Properties predicted by machine learning for known or invented materials (not simulated directly):

## Cr<sub>2</sub>BaO<sub>4</sub> (P2<sub>1</sub>/m, no. 11)
ML-r²SCAN+U results
electron effective mass: 1.69 m_e

## Ra2PaO3As (C2/m)
ML-r²SCAN results
electron effective mass: 3.6 m_e

## Sn2SeS (P21/m)
ML-r²SCAN+rVV10 results
electron effective mass: 0.271 m_e

## Ru<sub>3</sub>Tl<sub>4</sub>PuBa<sub>3</sub>O<sub>14</sub> (P-1, no. 2)
ML-r²SCAN results
electron effective mass: 6.9 m_e